Q: What does ML-r2SCAN with HSE06's shift give for GeAsSe glass (atomic ratio Ge:As:Se = 35:31:34) (remark: a learned potential made the glass; this method failed a lab check)?
A: The estimated band gap energy by the Tauc method is 0.9 eV.

Task: estimate the ML-r2SCAN+rVV10 result for tetragonal KPdPSe4 (I4/mcm, #140).
Answer: effective mass of holes 1.6 mₑ

Task: estimate the ML-r2SCAN+rVV10 result for a (112)-oriented tetragonal Zn4Te3S surface (I-42m, #121).
Answer: specific surface energy 0.5 J m-2

Q: What does ML-hybrid DFT (HSE06) give for I on the Te site (I_Te) in orthorhombic gold aluminum telluride AuAlTe2 (Ibam, #72) (remark: further charges may be stable)?
A: The (0/-1) CTL above the VBM is 1.4 eV.

Task: estimate the ML-r2SCAN with HSE06's shift result for Mg–Pb–O glass (47 at.% Mg, 3 at.% Pb and 50 at.% O) (remark: a learned potential made the glass; this method failed a lab check).
Answer: estimated band gap energy by the Tauc method 3.6 eV

Q: What does ML-DFT (r2SCAN) give for a (101)-oriented tetragonal LiTl2PS4 surface (I-42m, #121)?
A: The ionisation energy is 5.2 eV.

Task: estimate the ML-r2SCAN, quasi-harmonic to first order result for trigonal Mn3SiGe2 (P3m1, #156).
Answer: mean linear thermal expansion coefficient at 300 K from r2SCAN 17 ppm/°C

Q: What does ML-r2SCAN+rVV10 with HSE06 band edges give for Hf on the Zn site (Hf_Zn) in tetragonal magnesium zinc selenide MgZnSe2 (I-42d, #122) (remark: further charges may be stable)?
A: The (+1/0) CTL above the VBM is 2.6 eV.